Estimates for ideal, clean interfaces

{"formula": "Ga(010)/MoO₃(100) interface", "xc": "surrogate r²SCAN+rVV10", "remark": "this method failed a lab check: a work of adhesion's change between two substrates", "interfacial work of separation [J m-2]": 0.99}